Estimates from a network trained on simulations for real and hypothetical materials (not calculations):

crystal, method, remark, contact angle [degrees]
Re(0001) in contact with NaTaO₃(120), ML-r2SCAN+rVV10, this method failed a lab check, 129
Zn(0001) on B-ended TaB2(0001) (aluminium diboride structure), ML-r2SCAN+rVV10, this method failed a lab check, 0
Co(0001) in contact with N-terminated Ta₂N(112̄1), ML-r2SCAN+rVV10, this method failed a lab check, 78
CuZn(110) in contact with TiSi(210), ML-r2SCAN+rVV10, this method failed a lab check, 52
Cu(111) in contact with Sr-terminated SrHfO₃(010), ML-r2SCAN+rVV10, this method failed a lab check, 120
Fe(110) in contact with RuO₂(110), ML-r2SCAN+rVV10, this method failed a lab check, 79
Tl(0001) on VSi2(11−21) (C40 structure), ML-r2SCAN+rVV10, this method failed a lab check, 0
Tl(0001) in contact with YTaO₄(010), ML-r2SCAN+rVV10, this method failed a lab check, 99
Ru(0001) on TiSi-ended Ti5Si3(10−11) (Mn5Si3 structure), ML-r2SCAN+rVV10, this method failed a lab check, 66
Al(001) in contact with LiTaO₃(101̄0), ML-r2SCAN+rVV10, this method failed a lab check, 99
Au(111) in contact with LaGaO₃(120), ML-r2SCAN+rVV10, this method failed a lab check, 110
Sc(0001) in contact with Ni₂Si(100), ML-r2SCAN+rVV10, this method failed a lab check, 0
CoAl(110) in contact with Pt₂Si(112), ML-r2SCAN+rVV10, this method failed a lab check, 71
TiN(001) in contact with LaScO₃(001), ML-r2SCAN+rVV10, this method failed a lab check, 107
Cd(0001) in contact with WSi₂(110), ML-r2SCAN+rVV10, this method failed a lab check, 0
Ca(001) on N-ended Ta2N(−12−11) (ε-Fe2N structure), ML-r2SCAN+rVV10, this method failed a lab check, 0
CuZn(110) in contact with MgAl₂O₄(001), ML-r2SCAN+rVV10, this method failed a lab check, 129
Ca(111) in contact with α-silicon nitride-structured Si₃N₄(101̄0), ML-r2SCAN+rVV10, this method failed a lab check, 0
Au(111) in contact with RuB₂(110), ML-r2SCAN+rVV10, this method failed a lab check, 0
Mo(110) on ReB2(11−20) (rhenium diboride structure), ML-r2SCAN+rVV10, this method failed a lab check, 45
Cu₃Au(111) in contact with VB(111), ML-r2SCAN+rVV10, this method failed a lab check, 2
Al(001) in contact with NaF(001), ML-r2SCAN+rVV10, this method failed a lab check, 140
Cu(001) in contact with NaF(001), ML-r2SCAN+rVV10, this method failed a lab check, 145
Sb(0001) in contact with YTaO₄(010), ML-r2SCAN+rVV10, this method failed a lab check, 90
Au(111) in contact with C-terminated Ti₃AlC(001), ML-r2SCAN+rVV10, this method failed a lab check, 7
Fe(110) on WC-ended W2C(110) (ζ-Fe2N structure), ML-r2SCAN+rVV10, this method failed a lab check, 56
Cu(111) in contact with RuO₂(110), ML-r2SCAN+rVV10, this method failed a lab check, 86
Cd(0001) in contact with ZrC(001), ML-r2SCAN+rVV10, this method failed a lab check, 0
Au(111) on Ta2O5(111) (B-type pentoxide structure), ML-r2SCAN+rVV10, this method failed a lab check, 123
Pt(111) in contact with LaB₆(111), ML-r2SCAN+rVV10, this method failed a lab check, 60
Pd(111) in contact with C54-structured TiSi₂(111), ML-r2SCAN+rVV10, this method failed a lab check, 2
Hf(0001) on Sr-ended SrZrO3(010) (orthorhombic perovskite structure), ML-r2SCAN+rVV10, this method failed a lab check, 109